Estimates, from a fitted model

For each compound: ML-estimated band gap [eV]; ML-estimated θ_D [K]
La3InCuSe7 | 1.8, 221
Ba2ErInS5 | 2.9, 251
Tb4InSbS9 | 2.1, 272
AgBr0.06Cl0.94 | 3.1, 156
Mg2Te3S8 | 1.8, 220
K4In2Ge8O21 (P21/c) | 4.3, 382
BaCl2O4 (Ccce) | 3.6, 208
BaEu2GeSe4 | 1.8, 207
Ni3InS4Cl | 1.4, 262
Ag3AsTe3S | 0.61, 137
Ba0.6Sr0.4Si2 | 1.2, 330
Sn2SbO2I3 | 1.7, 147
PdSc(CuTe2)2 | 0.35, 183
Ho0.6Er0.4Ni0.92Sb | 0.15, 308
germanium(II) chloride (GeCl2) | 4.1, 184
Cd0.2Mn0.8Br2 | 4.4, 155
Tl0.92Cs0.08ScZrS4 | 1.6, 246
Na0.95K0.05B15 | 0.36, 1119
Ni0.26Ga1.74O3 | 4.2, 557
Cd2BiPO6 | 3.3, 314
Co0.8Mn0.2Al2O4 | 3.8, 749
Cs3VW3O13 | 2.7, 252
SrCdSiSe4 | 2.9, 212
Sr2As1.51Sb0.49S5 | 1.9, 247
Al6S7 | 2.5, 412
NaBr0.08Cl0.92 | 8.0, 301
NaAg2H4S2NO8 | 4.1, 266
Cd4N2F3 (Pbca) | 2.4, 271
Rb5NCl2 | 1.4, 137
BaHg5S6 | 1.6, 168
Y2HgO4 | 3.5, 317
Rb0.9Cs0.1GeCl3 | 3.9, 157